Estimated by a model fitted to DFT

| crystal | symmetry | case | theory | migration barrier [eV] |
|---|---|---|---|---|
| wurtzite BeO | P63mc | chromium diffusing interstitially, charge state +1 | ML-r2SCAN | 1.74 |
| SiC | P63mc | H migration by the vacancy mechanism, 4H, on C's site, paired with a vacancy of C, charge +1 | ML-estimated HSE06 | 2.58 |
| zinc-blende ZnTe | F-43m | iron diffusing interstitially, charge state +3 | ML-r2SCAN | 0.9 |
| ordered zinc-blende Si0.5Ge0.5 | F-43m | palladium diffusing interstitially, charge state +2 | ML-estimated r2SCAN | 0.63 |
| orthorhombic Si2N2O | Cmc21 | copper diffusing interstitially, charge state +2 | estimated r2SCAN | 0.43 |
| θ-Al2O3 | C2/m | tantalum diffusing interstitially, charge state +3 | ML-estimated r2SCAN | 1.7 |
| zinc-blende GaP | F-43m | lanthanum diffusing interstitially, charge state +3 | ML-predicted r2SCAN | 1.48 |
| hexagonal La2O3 | P-3m1 | vacancy-assisted diffusion of substitutional tantalum on lanthanum sites, charge state -1 | surrogate r2SCAN | 2.12 |